This document contains no calculations or measurements, only machine-learned estimates of what each named method would give. Some random noise has been added.

For the segregation energy per dopant atom of interstitial S at the boundary between Si(110) and a film of Zr5Ge3 (remark: an idealized interface), ML-predicted r2SCAN yields -1.76 eV.
As for TiN(001)/ε-TaN-type TaN(10-11) with B at a dose of 4.8e14 cm^-2 between film and substrate (remark: not checked against measurements), the work of separation after relaxation with ML-predicted r2SCAN comes out at about 1.6 J/m².
For the segregation energy (final minus initial energy as the dopant leaves the semiconductor interior for the best interface site) of N at a site normally held by Si at the interface of Si(110) with an overlayer of SrSi (remark: an idealized interface), ML-predicted r2SCAN yields about -2.1 eV.
Here the relaxed work of separation for the Au(001)/rutile-type GeO2(100) stack with 2/3 ML of Al between the layers (remark: this method failed a lab check: a work of adhesion's change between two substrates) is given by ML-predicted r2SCAN+rVV10 as about 2.1 J/m2.
Based on ML-predicted HSE06, the pair stabilization energy (energy saved by combining two neutral defects into a neutral complex) for Ru at an interstitial site with N substituting for Te as its nearest neighbour in CdTe is estimated at 2.5 eV.
With the ML-predicted HSE06 functional, the binding energy (drop in energy from two distant neutral defects to one neutral pair) for the Ru_Si substitutional defect with one Zr atom in place of a host Ge atom as its nearest neighbour in SiGe, ordered as zinc blende (the real alloy is random) works out to about 1.6 eV.
If ML-predicted r2SCAN+rVV10 is used for Cu(111)/Al-ended Nb2AlC(0001) (211 MAX structure) with Mn at 12.0 atoms per nm² between film and substrate (remark: this method has passed no lab check, and failed one on pairs that react), the resulting relaxed work of adhesion is 3.56 J/m2.
If you need the pairwise binding energy for the nearest-neighbour pair of B substituting for Si and the Br-on-Si substitution in SiGe, ordered as zinc blende (the real alloy is random) (remark: all defects neutral), ML-predicted HSE06 gives 1.43 eV.
According to ML-predicted HSE06, the pair dissociation energy (energy needed to split the neutral pair into isolated neutral defects) for the first-neighbour pair formed by Cl on a host lattice site and a substitutional Nb atom in Ge equals 1.9 eV.
This section concerns the Mn_i defect at the junction of Mo3Ge and Si(001) (remark: an idealized interface), whose segregation energy (dopant energy at the best interface site minus that inside the semiconductor) in ML-predicted r2SCAN is -2.66 eV.
